A fitted model's guesses for possibly hypothetical materials

At the ML-r2SCAN with HSE06's shift level, glassy Hf0.59Si0.41Ox (remark: a learned potential made the glass; this method failed a lab check) shows a predicted Tauc band gap of 5.85 eV.
According to ML-r2SCAN with HSE06's shift, glassy Sb0.32Hf0.3Te0.22Se0.16 (remark: a learned potential made the glass; this method failed a lab check) has a predicted Tauc band gap of 1.29 eV.
At the ML-r2SCAN with HSE06's shift level, glassy La0.55Nb0.27Bi0.18O1.77 (remark: a learned potential made the glass; this method failed a lab check) shows a predicted Tauc band gap of 4.01 eV.
At the ML-r2SCAN with HSE06's shift level, glassy Se0.57Zr0.43 (remark: a learned potential made the glass; this method failed a lab check) shows a predicted Tauc band gap of 2.33 eV.
According to ML-r2SCAN with HSE06's shift, glassy As0.52Ge0.48 (remark: a learned potential made the glass; this method failed a lab check) has a predicted Tauc band gap of 0.58 eV.
At the ML-r2SCAN with HSE06's shift level, glassy Sb0.55Te0.27S0.18 (remark: a learned potential made the glass; this method failed a lab check) shows a predicted Tauc band gap of 0.51 eV.
According to ML-r2SCAN with HSE06's shift, amorphous Zr86W14 oxide (remark: a learned potential made the glass; this method failed a lab check) has a predicted Tauc band gap of 4.30 eV.
According to ML-r2SCAN with HSE06's shift, glassy Ge0.38Sb0.34Te0.28 (remark: a learned potential made the glass; this method failed a lab check) has a predicted Tauc band gap of 0.27 eV.
According to ML-r2SCAN with HSE06's shift, glassy Ta0.44Al0.39Pb0.17O1.86 (remark: a learned potential made the glass; this method failed a lab check) has a predicted Tauc band gap of 4.54 eV.
At the ML-r2SCAN with HSE06's shift level, amorphous Mg49La36Si15 oxide (remark: a learned potential made the glass; this method failed a lab check) shows a predicted Tauc band gap of 5.49 eV.
At the ML-r2SCAN with HSE06's shift level, glassy Nb0.41Hf0.31Ti0.28O2.21 (remark: a learned potential made the glass; this method failed a lab check) shows a predicted Tauc band gap of 4.19 eV.
According to ML-r2SCAN with HSE06's shift, amorphous Co47Ca28Si25 oxide (remark: a learned potential made the glass; this method failed a lab check) has a predicted Tauc band gap of 4.16 eV.
At the ML-r2SCAN with HSE06's shift level, glassy Al0.87Nb0.13Ox (remark: a learned potential made the glass; this method failed a lab check) shows a predicted Tauc band gap of 4.48 eV.
According to ML-r2SCAN with HSE06's shift, amorphous Ge20Sb22Si58 (remark: a learned potential made the glass; this method failed a lab check) has a predicted Tauc band gap of 0.79 eV.
According to ML-r2SCAN with HSE06's shift, glassy Se0.78Si0.2Ga0.02 (remark: a learned potential made the glass; this method failed a lab check) has a predicted Tauc band gap of 1.80 eV.
At the ML-r2SCAN with HSE06's shift level, glassy Ta0.66Ge0.22Pb0.12O2.21 (remark: a learned potential made the glass; this method failed a lab check) shows a predicted Tauc band gap of 4.63 eV.